Estimated by a model fitted to DFT

Compound; Method; Remark; Result
film of Cmce CoGe2(110) on C2/m Ga2O3(100); ML-predicted r²SCAN+rVV10; this method failed a lab check: work of separation; work of separation (WoS) 0.85 J/m2
Pmn21 Cu2CdSiS4(010) on Cmcm CsCuO(110); ML-predicted r²SCAN+rVV10; -; work of separation (WoS) 0.33 J/m2
film of P6/mmm LaCu2(0001) on F-43m InAs(110); ML-predicted r²SCAN+rVV10; this method failed a lab check: work of separation; work of separation (WoS) 1.58 J/m2
Fm-3m Co2MnSi(111) on R-3m CuInO2(01-12); ML-predicted r²SCAN+rVV10; this method failed a lab check: work of separation; work of separation (WoS) 2.2 J/m2
Nb(110) on SnO2(110) (rutile structure); ML-predicted r²SCAN+rVV10; this method failed a lab check: a work of adhesion's change between two substrates; interfacial cleavage energy 3.01 J/m2
film of Fm-3m Co2MnSi(111) on Pm-3m HoRh(100); ML-predicted r²SCAN+rVV10; -; work of separation (WoS) 4.57 J/m2
film of I4/mcm CuAl2(101) on R-3m Sb2Te3(0001); ML-predicted r²SCAN+rVV10; this method failed a lab check: work of separation; work of separation (WoS) 0.63 J/m2
R-3m Sb2Te3(0001) on P-3m1 Tm2O2S(0001); ML-predicted r²SCAN+rVV10; -; work of separation (WoS) 0.31 J/m2
Zn(0001) on CdF2(111) (fluorite type); ML-predicted r²SCAN+rVV10; this method failed a lab check: a work of adhesion's change between two substrates; interfacial cleavage energy 0.65 J/m2
film of Cmcm Zr3AlN(021) on Pm-3m CsCl(110); ML-predicted r²SCAN+rVV10; this method failed a lab check: work of separation; work of separation (WoS) 0.69 J/m2
film of I4/m Ta4N5(001) on Pm-3m LaCd(111); ML-predicted r²SCAN+rVV10; -; work of separation (WoS) 2.23 J/m2
film of R-3m LaSb5O12(10-14) on Cmc21 K2Se3(100); ML-predicted r²SCAN+rVV10; -; work of separation (WoS) 0.91 J/m2
film of P63/mmc Ti2InN(0001) on Fm-3m NaCl(100); ML-predicted r²SCAN+rVV10; this method failed a lab check: work of separation; work of separation (WoS) 0.49 J/m2
P-3m1 CaZn2As2(0001) on P212121 ZnO2H2(001); ML-predicted r²SCAN+rVV10; -; work of separation (WoS) 0.91 J/m2
P213 CoSi(110) on Fm-3m Ag(110); ML-predicted r²SCAN+rVV10; -; work of separation (WoS) 2.1 J/m2
Sn(100) on ZrO2(100) (polar orthorhombic hafnia structure); ML-predicted r²SCAN+rVV10; this method failed a lab check: a work of adhesion's change between two substrates; interfacial cleavage energy 0.48 J/m2